# Neural-network predictions for known or invented materials (not calculations)

[ML-r2SCAN] BaNi2Ag3Pd4Pt (P-4m2, #115): average sound velocity = 2.1 km s⁻¹
[ML-r2SCAN] ZrRh2P2 (I4/mmm, #139): ρ_calc = 8.1 g/cc
[ML-r2SCAN] Cs3Sc6Co2Pd (Immm): estimated fundamental gap including spin–orbit effects = 0.0 eV
[ML-r2SCAN] YPdCu (Cmcm, #63): lowest plasmon energy ħω_pl = 11 eV
[ML-r2SCAN] W2Mn3Co (R-3m): single-crystal elastic constant C11 = 392 GPa
[ML-r2SCAN] Nb3Al9BiPd2 (Pm-3m, #221): Debye temperature ΘD based on the mean phonon frequency ⟨ω⟩ = 421 K
[ML-r2SCAN] La9Ge2Ir15Rh2 (R-3m, #166): ρλ along the most favorable axis = 24 ×10⁻¹⁶ Ω m²
[ML-r²SCAN+rVV10] Sr3TiN3H (Cmcm, #63): atomisation energy per atom = 4.6 eV/atom
[ML-r2SCAN] Y2OSeF2 (P63/m, #176): minimum phonon thermal conductivity = 1.0 W m⁻¹ K⁻¹
[ML-r²SCAN+rVV10] AlAsSe3S (P1, #1): F_vib(600 K) = -154 meV per atom
[ML-r²SCAN+rVV10 shifted to the HSE06 gap] CaPbI4 (P2/m, #10): c-axis refractive index at 589 nm = 2.3
[ML-r2SCAN] Ho2SiO5 (P21/c): average sound velocity = 3.2 km s⁻¹
[ML-HSE06] NpTaNb2N4O4 (P21/c, #14): estimated smallest direct band-gap energy Eg,dir = 2.0 eV
[ML-r2SCAN] LiSi3N4 (Cmc21, #36): F_vib(50 K) = 106 meV per atom
[ML-r²SCAN+rVV10 with HSE06 band edges] silica (100) (P41212) covered by titanium dioxide (100) (P42/mnm): conduction band offset of TiO2 with respect to SiO2 = -3.2 eV
[ML-r²SCAN + spin-orbit coupling] ordered RbBa3Ta0.25Nb0.75O6 (R-3c, #167): SOC-induced conduction-band spin splitting = 0 meV
[ML-r²SCAN+rVV10 shifted to the HSE06 gap] MnGeBr4 (C2/m): 589 nm refractive index = 2.3
[ML-r2SCAN] Ba3MgSb2O9 (P-1, #2): energy offset between the first and second valence bands = 0.01 eV
[ML-r2SCAN] ScHf3Lu2N6 (C2/m, #12): single-crystal elastic constant C66 = 175 GPa
[ML-r²SCAN + spin-orbit coupling] Na2SnSe3 (Fdd2, #43): SOC-corrected r2SCAN band gap = 1.8 eV
[ML-r²SCAN + spin-orbit coupling] C16H12FNBa2S (P-1, #2): SOC-induced conduction-band spin splitting = 0 meV
[ML-r²SCAN+rVV10] melt-quenched amorphous Si0.53Al0.47OxNy (N/(N+O) = 0.59) (remark: a learned potential made the glass): average cation coordination number = 4.1
[ML-r2SCAN] Ca3Sc2Al14Ga21 (Pm, #6): imaginary dielectric function ε2(633 nm) = 35
[ML-r2SCAN] Zr3Sc3Zn2Ir8 (Im-3m, #229): optical reflectivity R at 450 nm = 40 %